Estimated by a model fitted to DFT

| formula | theory | remark | ideal work of separation [J/m^2] |
|---|---|---|---|
| Ba(110)/diamond-type C(110) | ML-predicted r2SCAN+rVV10 | this method failed its lab check | 2.5 |
| SrNbO3(100) [Pnma]/ZnO(11-20) [P6_3mc] | ML-predicted r2SCAN+rVV10 | this method failed a lab check: work of separation | 2 |
| CuAu3(111) [Pm-3m]/B13C2(0001) [R-3m] | ML-predicted r2SCAN+rVV10 | - | 2.9 |
| Cr(110)/WSi2(101) | ML-predicted r2SCAN+rVV10 | this method has passed no lab check, and failed one on pairs that react | 4.1 |
| Al(001)/AlF3(10−10) | ML-predicted r2SCAN+rVV10 | this method failed a lab check: a work of adhesion's change between two substrates | 0.3 |
| Th(100) [Fm-3m]/TaN(10-11) [P-6m2] | ML-predicted r2SCAN+rVV10 | - | 3.1 |
| ZrAl3(001) [I4/mmm]/Sn(110) [I4_1/amd] | ML-predicted r2SCAN+rVV10 | - | 1.8 |
| Pnma Pd3B(010) on Fd-3m ScNi2(111) | ML-predicted r2SCAN+rVV10 | - | 3.7 |
| Fm-3m Cu(111) on P-3m1 MgI2(01-11) | ML-predicted r2SCAN+rVV10 | this method failed a lab check: work of separation | 0.6 |
| ZrW2(111) [Fd-3m]/PtIn2(111) [Fm-3m] | ML-predicted r2SCAN+rVV10 | - | 3.3 |
| Ag(110) [Fm-3m]/B6As(10-11) [R-3m] | ML-predicted r2SCAN+rVV10 | this method failed a lab check: work of separation | 1.7 |
| CaMg2Sb2(0001) [P-3m1]/BaWO4(001) [I4_1/a] | ML-predicted r2SCAN+rVV10 | - | 0.7 |